Task: estimate the ML-RPBE result for the (013) Hf2Co2Zn surface in Immm, No. 71.
Answer: ΔE_H (RPBE) -0.7 eV